# Output of a DFT surrogate for possibly hypothetical materials (not first-principles results)

Sr2CdS3(210) surface (space group Pnma, No. 62) by ML-r²SCAN => ionization energy 4.9 eV
LaPd5/β-Ga2O3(-201) by ML-r2SCAN with HSE06 band edges (remark: this method failed a lab check) => barrier height ΦBn 0.3 eV